A fitted model's guesses for possibly hypothetical materials (not first-principles results).

[ML-r2SCAN meta-GGA] Ag8Sb (I4/mmm): real part of the relative permittivity at 633 nm = -16.4
[ML-r2SCAN meta-GGA] Al3PtLa2Ge4 (P-4m2, tetragonal): real part of the relative permittivity at 633 nm = -1.2
[ML-r2SCAN meta-GGA] IrLaCa2 (Amm2, orthorhombic): real part of the relative permittivity at 633 nm = -1.7
[ML-r2SCAN meta-GGA] Ga2CuNiMg4 (R3m, rhombohedral): real part of the relative permittivity at 633 nm = -3.3
[ML-r2SCAN meta-GGA] TiFe3 (Pmmn, orthorhombic): real part of the relative permittivity at 633 nm = 1.7
[ML-r2SCAN meta-GGA] Sc4TeSe2 (Cmcm, orthorhombic): real part of the relative permittivity at 633 nm = -3.6
[ML-r2SCAN meta-GGA] AlNbMg2 (P4/mmm, tetragonal): real part of the relative permittivity at 633 nm = 2.4
[ML-r2SCAN meta-GGA] Ni9Ti (P4/mmm, tetragonal): real part of the relative permittivity at 633 nm = -8.9